Rough figures, taken from calculations and perturbed at random

fluorite-type CaF2, interstitial hydrogen (H_i) diffusion, singly positive by approximate r²SCAN → migration barrier (in all three dimensions) 0.93 eV
rhombohedral LaAlO3, defect pair of a calcium substitutional on lanthanum and a nitrogen substitutional on oxygen (Ca_La–N_O) by approximate HSE06 (remark: Ca_La–N_O(+5) may not be converged) → transition level above valence band (+5/+4) 0.04 eV
monoclinic HfO2 in P21/c, No. 14, defect pair of a nitrogen substitutional on oxygen and a nitrogen substitutional on oxygen (N_O–N_O) by approximate HSE06 → transition level above valence band (+3/+2) 1.92 eV
MgO, defect pair of an aluminum substitutional on magnesium and a boron substitutional on magnesium (Al_Mg–B_Mg) by approximate HSE06 (remark: Al_Mg–B_Mg can rearrange into a lower defect) → binding energy (positive if they attract) (between neutral defects) 1.04 eV
ZrSiO4 in I41/amd, Pd migration by the interstitial mechanism, zircon-type, charge +2 by approximate HSE06 → migration barrier (along [0 0 1]) 0.83 eV
Si, interstitial nitrogen (N_i) diffusion, singly negative by approximate r²SCAN → migration barrier (in all three dimensions) 0.05 eV
GaP, interstitial zirconium (Zr_i) diffusion, net charge 0, unpaired electrons: 2 by approximate r²SCAN → migration barrier (in all three dimensions) 1.43 eV
zinc-blende InP in F-43m, O on P's site by approximate HSE06 (remark: at or just beyond a band edge in HSE06) → transition level above valence band (0/-1) 1.06 eV
rutile GeO2 in P42/mnm, No. 136, defect pair of an aluminum substitutional on germanium and a gallium substitutional on germanium (Al_Ge–Ga_Ge) by approximate HSE06 → transition level below conduction band (0/-1) 3.91 eV
theta-Al2O3, defect pair of a magnesium substitutional on aluminum and a magnesium substitutional on aluminum (Mg_Al–Mg_Al) by approximate HSE06 → transition level above valence band (-1/-2) 1.12 eV
c-BN, defect pair of a carbon substitutional on boron and a nitrogen vacancy (C_B–V_N) by approximate HSE06 (remark: C_B–v_N can rearrange into a lower defect; v_N can rearrange into a lower defect) → binding energy (positive if they attract) (C_B(+1) + v_N(0) → C_B–v_N(+1)) 1.86 eV
zinc-blende SiGe, defect pair of a phosphorus substitutional on germanium and a silicon vacancy (P_Ge–V_Si), ordered arrangement of the alloy atoms by approximate HSE06 (remark: at or just beyond a band edge in HSE06) → transition level above valence band (-2/-3) 1.09 eV
beta-Ga2O3, defect pair of an indium substitutional on gallium and a magnesium substitutional on gallium (In_Ga–Mg_Ga) by approximate HSE06 → transition level above valence band (+1/0) 0.7 eV
HfSiO4 in I41/amd, No. 141, oxygen divacancy (V_O–V_O) by approximate HSE06 → binding energy (positive if they attract) (v_O(+2) + v_O(+2) → v_O–v_O(+4)) 0.38 eV
GaN, defect pair of a lithium substitutional on gallium and interstitial fluorine (Li_Ga–F_i) by approximate HSE06 (remark: Li_Ga–F_i(+1) can rearrange into a lower defect; Li_Ga–F_i can rearrange into a lower defect; F_i can rearrange into a lower defect) → binding energy (positive if they attract) (Li_Ga(0) + F_i(+1) → Li_Ga–F_i(+1)) 2.11 eV
hexagonal La2O3 in P-3m1, Hf on La's site next to Sr on La's site by approximate HSE06 → transition level below conduction band (0/-1) 0.25 eV
2H-MoS2 in P63/mmc, No. 194, defect pair of a phosphorus substitutional on sulfur and a titanium substitutional on molybdenum (P_S–Ti_Mo) by approximate HSE06 (remark: P_S–Ti_Mo(-3) may not be converged) → transition level above valence band (-2/-3) 1.04 eV
α-quartz SiO2, defect pair of a hafnium substitutional on silicon and a magnesium substitutional on silicon (Hf_Si–Mg_Si) by approximate HSE06 → binding energy (positive if they attract) (Hf_Si(0) + Mg_Si(-1) → Hf_Si–Mg_Si(-1)) 0.4 eV
bixbyite In2O3, defect pair of a molybdenum substitutional on indium and a tin substitutional on indium (Mo_In–Sn_In) by approximate HSE06 → binding energy (positive if they attract) (Mo_In(+3) + Sn_In(+1) → Mo_In–Sn_In(+4)) -0.67 eV
4H-SiC, defect pair of a gallium substitutional on silicon and a vanadium substitutional on silicon by approximate HSE06 → binding energy (positive if they attract) (Fermi level at the conduction band's bottom) -0.28 eV
Ir, platinum–vacancy pair moving on the iridium sublattice by approximate r²SCAN → migration barrier (in all three dimensions) 2.37 eV
CuAu-I ordered InGaAs2, defect pair of a tellurium substitutional on arsenic and a gallium vacancy (Te_As–V_Ga), ordered arrangement of the alloy atoms by approximate HSE06 (remark: v_Ga can rearrange into a lower defect) → binding energy (positive if they attract) (Te_As(+1) + v_Ga(-3) → Te_As–v_Ga(-2)) 1.31 eV
AlN, defect pair of a carbon substitutional on nitrogen and a titanium substitutional on aluminum (C_N–Ti_Al) by approximate HSE06 → binding energy (positive if they attract) (C_N(0) + Ti_Al(+1) → C_N–Ti_Al(+1)) 0.43 eV
cubic diamond (C), defect pair of a substitutional aluminum impurity and a substitutional arsenic impurity (Al_C–As_C) by approximate HSE06 → transition level above valence band (+1/0) 1.06 eV
ZnO, defect pair of an indium substitutional on zinc and a nitrogen substitutional on oxygen (In_Zn–N_O) by approximate HSE06 → binding energy (positive if they attract) (In_Zn(+1) + N_O(0) → In_Zn–N_O(+1)) 0.26 eV
InGaZnO4 in P2/m, No. 10, defect pair of an oxygen vacancy and interstitial hydrogen (V_O–H_i), ordered arrangement of the alloy atoms by approximate HSE06 → binding energy (positive if they attract) (v_O(0) + H_i(+1) → v_O–H_i(+1)) 1.05 eV
rutile TiO2 in P42/mnm, No. 136, defect pair of a titanium vacancy and interstitial hydrogen (V_Ti–H_i) by approximate HSE06 (remark: sensitive to the host's soft mode; the host may rearrange around v_Ti–H_i(+1)) → transition level above valence band (+1/-3) 1.15 eV
monoclinic ZrO2 in P21/c, Ti on Zr's site next to a vacancy of O by approximate HSE06 → transition level above valence band (0/-1) 4.46 eV
zinc-blende CdTe in F-43m, Na on Cd's site next to Na on Cd's site by approximate HSE06 (remark: a lower state of Na_Cd–Na_Cd(0) may be missing) → binding energy (positive if they attract) (Fermi level at the valence band's top) 1.07 eV
Ge, defect pair of a substitutional nitrogen impurity and interstitial hydrogen (N_Ge–H_i) by approximate HSE06 (remark: N_Ge–H_i(-1) may not be converged) → transition level above valence band (0/-1) 0.87 eV
rutile SnO2 in P42/mnm, No. 136, defect pair of an aluminum substitutional on tin and an indium substitutional on tin (Al_Sn–In_Sn) by approximate HSE06 → transition level above valence band (0/-1) 0.54 eV
beta-Si3N4, defect pair of a titanium substitutional on silicon and a nitrogen vacancy (Ti_Si–V_N) by approximate HSE06 → transition level above valence band (+1/0) 1.47 eV